Task: estimate the ML-DFT (r2SCAN) result for a neutral oxygen-site vacancy (V_O) in ZrB8Rh8O28 [P3m1] (O-rich chemical potentials).
Answer: defect formation energy 2.92 eV

Q: What does ML-DFT (r2SCAN) give for a neutral nickel-site vacancy (V_Ni) in Sc3Ni6Ga5 [Immm] (Ni-rich chemical potentials)?
A: The defect formation energy is 1.05 eV.

Q: What does ML-r²SCAN+rVV10 give for a neutral Zn vacancy in Mg2ZnNi4GeAs6 [P-4m2] (Zn-rich)?
A: The defect formation energy is 1.19 eV.

Q: What does ML-r²SCAN+rVV10 give for a neutral oxygen-site vacancy (V_O) in sodium manganese orthophosphate (NaMnPO4) [Pnma] (O-rich chemical potentials)?
A: The defect formation energy is 4.92 eV.

Q: What does ML-DFT (r2SCAN) give for a neutral fluorine-site vacancy (V_F) in Sr4YErN4F2 [Pnma] (F-rich chemical potentials)?
A: The defect formation energy is 6.37 eV.

Q: What does ML-DFT (r2SCAN) give for a neutral nitrogen-site vacancy (V_N) in CaMg2N3 [C2/m] (N-rich chemical potentials)?
A: The defect formation energy is 0.12 eV.

Task: estimate the ML-DFT (r2SCAN) result for a neutral oxygen-site vacancy (V_O) in yttrium oxytungstate (Y2WO6) [C2/c] (O-rich chemical potentials).
Answer: defect formation energy 5.34 eV

Q: What does ML-DFT (r2SCAN) give for a neutral Hf vacancy in HfTi3Al3 [P63/m] (Hf-rich)?
A: The defect formation energy is 2.92 eV.

Task: estimate the ML-DFT (r2SCAN) result for a neutral platinum-site vacancy (V_Pt) in Ni5Pt3 [P3m1] (Pt-rich chemical potentials).
Answer: defect formation energy 1.45 eV

Task: estimate the ML-DFT (r2SCAN) result for a neutral silver-site vacancy (V_Ag) in Ag2HgSnTeS3 [Cm] (Ag-rich chemical potentials).
Answer: defect formation energy 0.52 eV

Q: What does ML-DFT (r2SCAN) give for a neutral zinc-site vacancy (V_Zn) in ZnBe4Te5 [Cmc2_1] (Zn-rich chemical potentials)?
A: The defect formation energy is 2.42 eV.

Q: What does ML-r²SCAN+U give for a neutral oxygen-site vacancy (V_O) in Ti3Ta6O14 [P-1] (O-rich chemical potentials)?
A: The defect formation energy is 5.77 eV.

Task: estimate the ML-DFT (r2SCAN) result for a neutral oxygen-site vacancy (V_O) in Ba2Ga2O5 [Ima2] (O-rich chemical potentials).
Answer: defect formation energy 4.06 eV

Q: What does ML-r²SCAN+rVV10 give for a neutral phosphorus-site vacancy (V_P) in IrPS [P2_13] (P-rich chemical potentials)?
A: The defect formation energy is 4.85 eV.

Task: estimate the ML-DFT (r2SCAN) result for a neutral nickel-site vacancy (V_Ni) in MnNiRh2 [P4/mmm] (Ni-rich chemical potentials).
Answer: defect formation energy 1.85 eV

Task: estimate the ML-r²SCAN+rVV10 result for a neutral Se vacancy in Sc3Ge2Si2Se [Ima2] (Se-rich).
Answer: defect formation energy 3.91 eV

Q: What does ML-r²SCAN+rVV10 give for a neutral thallium-site vacancy (V_Tl) in RbTlCl4 [P2_1/c] (Tl-rich chemical potentials)?
A: The defect formation energy is 4.21 eV.

Task: estimate the ML-DFT (r2SCAN) result for a neutral Ge vacancy in Sm2Zn6Ge3 [P-62m] (Ge-rich).
Answer: defect formation energy 1.96 eV

Q: What does ML-DFT (r2SCAN) give for a neutral N vacancy in Si8BC6N [Pmn21] (N-rich)?
A: The defect formation energy is 4.61 eV.

Q: What does ML-DFT (r2SCAN) give for a neutral oxygen-site vacancy (V_O) in NaAcTiO4 [P4/nmm] (O-rich chemical potentials)?
A: The defect formation energy is 5.72 eV.

Task: estimate the ML-r²SCAN+rVV10 result for a neutral oxygen-site vacancy (V_O) in manganous nitrate (Mn(NO3)2) [Pa-3] (O-rich chemical potentials).
Answer: defect formation energy 1.39 eV

Task: estimate the ML-r²SCAN+U result for a neutral oxygen-site vacancy (v_O) in trivanadium pentoxide (V3O5) [P2/c] (O-rich chemical potentials).
Answer: defect formation energy 4.95 eV

Task: estimate the ML-DFT (r2SCAN) result for a neutral C vacancy in KLiC2 [Pnma] (C-rich).
Answer: defect formation energy 1.49 eV

Q: What does ML-hybrid DFT (HSE06) give for a neutral oxygen-site vacancy (V_O) in sodium aluminum dioxide (NaAlO2) [Fd-3m] (O-rich chemical potentials)?
A: The defect formation energy is 6.56 eV.